The numbers that follow are not calculations or measurements: all are machine-learned estimates of what the specified method would give. Some random noise has been added.

For a system consisting of the amorphous Sc0.9Si0.1O1.55/Ge(001) interface with substitutional Mg on the Ge site (remark: an idealized interface; a learned potential made the glass), the ML-estimated r2SCAN interfacial segregation energy (energy at the preferred interface site, taking the semiconductor interior as zero) is -2.63 eV.
ML-estimated r2SCAN solute segregation energy (energy with the dopant at its preferred interface site less that with it in the semiconductor) for the Pd_i defect at the amorphous ErLaO3/Si(001) interface (remark: an idealized interface; a learned potential made the glass): -0.4 eV.
In the ML-estimated r2SCAN description of the Au interstitial at the amorphous Sn0.6Zn0.4O1.6/Si(001) interface (remark: an idealized interface; a learned potential made the glass), the best-site segregation energy is -2.0 eV.
System: substitutional P at the plane of contact between WGe2 and Ge(111) (remark: an idealized interface); functional: ML-estimated r2SCAN; segregation energy (best interface site versus semiconductor bulk, negative values favour pile-up): -1.8 eV.
If you need the segregation energy (minimum dopant energy over interface sites minus its energy within the semiconductor) for an interstitial Cl atom at the interface between amorphous Nb0.9Ti0.1O2.45 and SiGe(001) (remark: an idealized interface; a learned potential made the glass), ML-estimated r2SCAN gives -5.17 eV.
As for Se occupying one Si site at the interface that Si(001) forms with Pt2Sn3 (relaxed from COD 1522860) (remark: an idealized interface), the segregation energy (negative when the best interface site is more stable than a site inside the semiconductor) with ML-estimated r2SCAN comes out at about -2.05 eV.
Note that the ML-estimated r2SCAN segregation energy (energy change on moving the dopant from inside the semiconductor to its most stable interface site) for H at an interstitial site at the interface of ScCu2Ga (relaxed from COD 1524876) on Ge(001) (remark: an idealized interface) is -1.5 eV.
System: Te occupying one Si site in the interfacial region of RhGa/Si(111) (remark: an idealized interface); functional: ML-estimated r2SCAN; best-site segregation energy: about -1.7 eV.
Entry for substitutional S at an interface site in the Ca/Si(110) stack (remark: an idealized interface): ML-estimated r2SCAN bulk-to-interface transfer energy (dopant energy at the best interface site minus that in the semiconductor) = -2.3 eV.
If you need the dopant segregation energy (positive if the dopant prefers the semiconductor interior to every interface site) for Bi substituting for Ge at the interface of Ge(001) with an overlayer of YPb3 (remark: an idealized interface), ML-estimated r2SCAN gives -2.1 eV.
We consider P on the Si sublattice at the junction of GdSi2 (ThSi2 type) and Si(001) (remark: an idealized interface), for which the ML-estimated r2SCAN segregation energy (minimum dopant energy over interface sites minus its energy within the semiconductor) is -1.14 eV.
At the ML-estimated r2SCAN level, the best-site segregation energy for Al at an interstitial site where TiAl3 meets Ge(001) (remark: an idealized interface) is -1.8 eV.
The ML-estimated r2SCAN best-site segregation energy for Sn occupying one Si site at the junction of ZrGe2 and Si(001) (remark: an idealized interface) is -0.64 eV.
The ML-estimated r2SCAN prediction for the bulk-to-interface transfer energy (dopant energy at the best interface site minus that in the semiconductor) of the B interstitial at the TiNi2Ga (relaxed from COD 1522461)/SiGe(001) interface (remark: an idealized interface) is -3.6 eV.
Modelling the Sc interstitial where ReSi meets SiGe(001) (remark: an idealized interface) with ML-estimated r2SCAN, one finds that the bulk-to-interface segregation energy is about -2.4 eV.
According to ML-estimated r2SCAN, the solute segregation energy (energy with the dopant at its preferred interface site less that with it in the semiconductor) for Zr at an interstitial site at the interface of Si(110) with an overlayer of Ti2AlN (remark: an idealized interface) equals about -3.0 eV.
The predicted dopant segregation energy (positive if the dopant prefers the semiconductor interior to every interface site) for a single Zr interstitial sitting between the PdCu3 film and the Si(110) surface (remark: an idealized interface), using ML-estimated r2SCAN, is about -3.0 eV.
